Machine-learning estimates, not calculations

TiGa₃(112) on top of Hf₅Te₄(110) / ML-estimated r2SCAN+rVV10 / W_sep: 1.5 J m-2